| Formula | Space group | Theory | Luminous transmittance of a 10 nm thick film [%] |
|---|---|---|---|
| BiAuTa | I4/mmm, #139 | ML-r2SCAN | 22.0 |
| Au2Ni2Co2FeZr8 | P4mm, #99 | ML-r2SCAN | 21.8 |
| Hg2Ti4C | I4/mmm, #139 | ML-r2SCAN | 22.4 |
| Pd3NiFe2 | Cmmm, #65 | ML-r2SCAN | 17.7 |
| YFe3Ni4 | P4/mmm, #123 | ML-r2SCAN | 19.1 |
| ZnCu3Si2 | P6/mmm, #191 | ML-r2SCAN | 21.7 |
| InCu3Sr2 | Fmmm, #69 | ML-r2SCAN | 45.2 |
| Al6Mn4Sr | P-6m2, #187 | ML-r2SCAN | 23.2 |
| Zn2IrNi | P4/mmm, #123 | ML-r2SCAN | 24.7 |
| MgSi2Zn2Ga2 | P4_2/nmc, #137 | ML-r2SCAN | 9.5 |
| InPd6Ge | P4/mmm, #123 | ML-r2SCAN | 14.8 |
| MoCo3 | P-3, #147 | ML-r2SCAN | 10.0 |
| Sr2Ge2Sn3 | Cmcm, #63 | ML-r2SCAN | 24.4 |
| Au2Co4Zr2B | I4/mmm, #139 | ML-r2SCAN | 17.5 |
| Ag3SbHf2 | Pmmn, #59 | ML-r2SCAN | 22.6 |
| Sr8Sc2Mg | C2/m, #12 | ML-r2SCAN | 49.8 |
| Ga3Ir2Ba3 | Cmcm, #63 | ML-r2SCAN | 30.6 |
| Sc5BSe4 | I4/m, #87 | ML-r2SCAN | 49.2 |
| AgMg3Sc2 | Pmm2, #25 | ML-r2SCAN | 37.0 |
| Pb3La2Si | Imm2, #44 | ML-r2SCAN | 24.4 |
| Zn4Au3AgCa2 | P-4m2, #115 | ML-r2SCAN | 33.7 |
| Ga6InAg | Pmm2, #25 | ML-r2SCAN | 9.9 |
| TiCu2Si | Fm-3m, #225 | ML-r2SCAN | 27.2 |
| Y3Zr3Ni6AsPd6 | Amm2, #38 | ML-r2SCAN | 21.3 |